Neither calculated nor measured, every value below is a machine-learned model's estimate of what the named method would find. Some random noise has been added.

For the pairing energy (> 0 is attractive) for neutral defects of the (Pt<sub>Ge</sub>–Au<sub>Si</sub>) defect complex in zinc-blende SiGe (F-43m, ordered alloy), estimated HSE yields 0.04 eV.
The estimated HSE number for the interstitial trapping energy (energy before capture minus energy after, neutral charge states throughout) of one H atom in an interstitial position trapped by a single GeV defect in diamond cubic Si (Fd-3m) is 2.5 eV.
If estimated HSE is used for a H substitutional on Si neighboring Fe at an interstitial site in zinc blende Si₀.₅Ge₀.₅ (compositionally ordered alloy), the resulting Eb for neutral defects (positive means attraction) is 2.86 eV.
As for a pair made of W at an interstitial site and a Sn atom occupying a Ge lattice site in zinc-blende Si0.5Ge0.5 (F-43m, ordered alloy), the binding energy (energy cost of separating the pair) for neutral pair from neutral constituents with estimated HSE comes out at about 0.7 eV.
The value we adopt for the estimated HSE pairing energy (> 0 is attractive) for neutral defects of Re$_{\mathrm{Si}}$-Sc$_{\mathrm{i}}$ in Si is about 1.9 eV.
Estimated HSE puts the binding energy of the complex for neutral pair from neutral constituents (positive means attraction) for Sn on Si's site next to interstitial Zr in diamond cubic Si (Fd-3m) at 0.32 eV.
For Ba on Si's site next to S on Si's site in zinc-blende SiGe (F-43m, an ordered alloy), we find the estimated HSE binding energy (positive if they attract) (between neutral defects) to be about 1.5 eV.
For the boron–yttrium complex (B_Ge–Y_Ge) in zinc-blende Si0.5Ge0.5 (ordered alloy), we find the estimated HSE pairing energy (neutral pair from neutral constituents, energy released on pairing) to be about 1.1 eV.
The estimated HSE value of the binding energy of the added interstitial for the defect in diamond-cubic Ge (Fd-3m) made by adding an extra Na atom between lattice sites to a vacancy with one P on neighbouring lattice sites (remark: all defects neutral) is 1.58 eV.
This section concerns a vacancy on the germanium sublattice complexed with chromium at the germanium position (VGe–CrGe) in zinc blende Si0.5Ge0.5 (ordered alloy), whose complex binding energy (energy cost of separating the pair) for neutral defects in estimated HSE is 2.0 eV.
With estimated HSE, the binding energy (positive if they attract) (between neutral defects) for Pt on Si's site next to interstitial H in zinc-blende SiGe (F-43m, an ordered alloy) is 1.84 eV.
Estimated association energy for neutral pair from neutral constituents (positive = bound) for Cd on Si's site next to interstitial Mo in diamond cubic Si (Fd-3m) (estimated HSE): 1.8 eV.
Note on H on Ge's site next to Sn on Ge's site in diamond-cubic Ge (Fd-3m): binding energy (positive if they attract) (between neutral defects) with estimated HSE is about 0.46 eV.
